# A fitted model's guesses for possibly hypothetical materials

Rh2NiIn (I4/mmm) by ML-r²SCAN → bulk modulus K 194 GPa
Ni$_{2}$Sc$_{5}$Te (#62) by ML-r2SCAN+rVV10 → bulk modulus K 81 GPa
Rh$_{9}$Sc$_{7}$Se$_{25}$Zn (#2) by ML-r²SCAN → bulk modulus K 72 GPa
AlFe$_{2}$Mg$_{11}$Mn$_{7}$O$_{40}$RhSi$_{8}$ (#160) by ML-r2SCAN+U → bulk modulus K 176 GPa
NaAlSi5 (Cmc21) by ML-r2SCAN+rVV10 → bulk modulus K 70 GPa
CsY2AgTe5Se (P-1) by ML-r2SCAN+rVV10 → bulk modulus K 26.4 GPa
BeHfTe (#63) by ML-r2SCAN+rVV10 → bulk modulus K 47.9 GPa
Mg$_{2}$Ni$_{2}$Sb$_{4}$Sr$_{3}$ (#164) by ML-r2SCAN+rVV10 → bulk modulus K 53 GPa
Ir$_{2}$Sb$_{2}$Th (#139) by ML-r²SCAN → bulk modulus K 142 GPa
N$_{5}$Th$_{4}$ (#166) by ML-r²SCAN → bulk modulus K 158 GPa
Bi$_{2}$CuTi$_{6}$ (#189) by ML-r²SCAN → bulk modulus K 107 GPa
CdCl$_{3}$K (#127) by ML-r²SCAN → bulk modulus K 32.1 GPa
Al$_{2}$Cu$_{4}$MgMn (#141) by ML-r²SCAN → bulk modulus K 118 GPa
BaLi$_{3}$O$_{6}$ (#12) by ML-r²SCAN → bulk modulus K 57 GPa
AlBe$_{3}$Rh$_{4}$ (#229) by ML-r²SCAN → bulk modulus K 225 GPa
Ga$_{3}$In$_{6}$Zn (#14) by ML-r²SCAN → bulk modulus K 46.5 GPa